Estimates, from a fitted model

For each compound: ML-estimated formation energy [eV/atom]; ML-estimated Debye temperature [K]
WNa2H2O3F4, -2.27, 280
KAs3, -0.25, 180
Ta1.4Pd0.6H0.94, -0.24, 310
Ag5Se3, -0.12, 160
Au2W2Pb4Sr5O18, -2.08, 270
Be2CO4, -2.44, 730
W3Ru7, -0.05, 430
Yb2Rb2SO3, -2.72, 270
SnIn (space group P63/mmc), -0.03, 140
Ba17Si4 (space group F-43m), -0.20, 110
TaEuO3 (space group Imma), -3.21, 400
ZnH2, 0.04, 330
TiCu3Sn2O9, -1.73, 470
RbS2, -0.81, 170
Ag0.6Ge0.4 (space group P63/mmc), 0.07, 220
Cu3Rh6Cl2O19, -0.71, 340
Dy2Cs3Br9, -2.22, 130
Sr2Ce13, -0.04, 130
FeI, -0.27, 150
P2O7, -1.50, 270
GeCu2, -0.03, 320
Ti2Bi, -0.30, 210
CeBe5 (space group P6/mmm), -0.16, 580
Li9Si4, -0.25, 550